Estimates, from a fitted model

# ML-estimated enthalpy of formation ΔH_f [eV/atom]; ML-estimated polycrystalline shear modulus [GPa]; ML-estimated modulus of compression [GPa]; ML-estimated thermal conductivity [W/(m K)]
AlPd3 = -0.67 59 173 44.2
P3S8 = -0.24 8 10.1 3.46
La4Sn3 = -0.86 26 51 1.10
HfGe0.79Zn2.21 = -0.43 64 111 18.0
BiS0.13Se0.87Br = -0.53 12 25.7 0.63
Al4Cu12Se13 = -0.55 24 65 2.64
Ag2LiRhF6 (space group Fm-3m) = -1.80 19 58 0.80
Li2In2S5 (space group C2/c, #15) = -0.97 20 40.8 1.99
potassium hexachloroplumbate = -1.51 6.2 13.5 0.80
CrFeSe4 = -0.47 36 58 2.78
Al4GeO4 = -2.38 57 108 7.5
Ti4Tl = -0.10 47 108 5.3
Sc6SiSe4.25Te0.75 = -1.64 46 82 10.5
GdB3 = -0.59 110 150 21.9
CaH6SeS7 = -0.45 9 20.8 1.11
V8N = -0.32 69 197 18.5
TbMg2Cr4BrO9 = -2.69 70 150 3.90
Y0.8Zr0.2 = -0.06 26 46.9 12.3
Cl10K4Pd3 = -1.47 7.7 15.9 1.12
Rh4Pb = -0.01 69 193 16.8
Bi25FeS39 = -0.32 20 36.3 0.80
Cr2SiH4O10 = -1.61 19 29.7 2.38
BeSi2 (space group I4/mmm) = 0.07 65 93 41.6
YSiH3I4 = -0.74 7.5 12.9 1.03